Output of a DFT surrogate for known or invented materials (not first-principles results).

1. Mn<sub>2</sub>Rh<sub>4</sub>SnGe(1 0 5) [P4/mmm]: ML-DFT-r2SCAN surface energy 1.59 J/m2
2. BaVO<sub>3</sub>F [P2<sub>1</sub>/m]: ML-DFT-r2SCAN formation energy -3.18 eV/atom
3. Tl<sub>2</sub>HgMnF<sub>6</sub> [Fm-3m]: ML-DFT-HSE06 estimated band gap 2.62 eV
4. Ti<sub>6</sub>CuGa [F4<sub>1</sub>32]: ML-DFT-r2SCAN estimated band gap 0.00 eV
5. CrMnAlRu [P-3m1]: ML-DFT-r2SCAN estimated band gap 0.00 eV
6. Cs<sub>2</sub>RbTl<sub>9</sub>Br<sub>4</sub>Cl<sub>8</sub> [Pnma]: ML-DFT-HSE06 estimated band gap 3.57 eV
7. LuAgO<sub>2</sub> [P3m1]: ML-G0W0 with spin-orbit coupling estimated band gap 3.12 eV
8. LiBa<sub>3</sub>SbO<sub>6</sub>(10-10) [R-3c]: ML-r2SCAN+rVV10 surface energy 1.06 J/m2
9. Y<sub>4</sub>SnP<sub>2</sub>S [P1]: ML-DFT-r2SCAN estimated band gap 0.00 eV
10. Al(001)/YAlO<sub>3</sub>(001): ML-r2SCAN+rVV10 with HSE06 band edges electron barrier 2.82 eV
11. amorphous Ge<sub>26</sub>As<sub>15</sub>S<sub>59</sub>: ML-r2SCAN+D3 (remark: a learned potential made the glass) estimated gap without tail states 2.13 eV
12. nickel dioxide (NiO<sub>2</sub>) [P-3m1], Gd substitutional on Ni (Gd<sub>Ni</sub>): ML-DFT-HSE06 (remark: further charges may be stable; 4f levels left out) transition level above valence band (0/-1) 1.54 eV
13. RhTe<sub>2</sub> contact to GaTe monolayer: ML-r2SCAN+rVV10 unrelaxed work of separation 0.28 J/m²
14. ReO3 on GaAs(001): ML-DFT-r2SCAN interface energy -0.64 J/m²
15. CsAsO<sub>3</sub> [P1]: ML-r2SCAN0 estimated band gap 6.65 eV
16. wadeite (K<sub>2</sub>ZrSi<sub>3</sub>O<sub>9</sub>), N substitutional on O (N<sub>O</sub>), in the growth limit that most favours this defect: ML-r2SCAN with HSE06 band edges (remark: further charges may be stable) formation energy with Fermi level in mid gap 1.65 eV
17. SrSb<sub>2</sub>Al<sub>4</sub>O<sub>12</sub> [C2/c], neutral vacant O site (Vac<sub>O</sub>), O-rich regime: ML-DFT-r2SCAN formation energy 3.99 eV
18. PdPtBe<sub>4</sub> [Pmn2<sub>1</sub>]: ML-DFT-r2SCAN resistivity at 300 K 13.0 μΩ cm
19. CoTa8S8 [Pnma], S migration by the interstitial mechanism, path: the easiest: ML-r2SCAN on a learned potential's paths migration barrier 1.18 eV
20. YVMnGe<sub>2</sub>(1 0 0) [I-4m2]: ML-DFT-r2SCAN work function 4.05 eV
21. V2AlC on SiGe(110): ML-r2SCAN with HSE06 band edges (remark: this method failed a lab check) electron barrier 0.55 eV
22. CsLiTe [P4/nmm]: ML-r2SCAN+rVV10 hole mass 1.10 m_e
23. RbLiZn<sub>2</sub>O<sub>3</sub> [Cccm]: ML-DFT-r2SCAN electron effective mass 0.34 m_e
24. Rh on AlN(000-1): ML-r2SCAN with HSE06 band edges (remark: this method failed a lab check) electron barrier 3.23 eV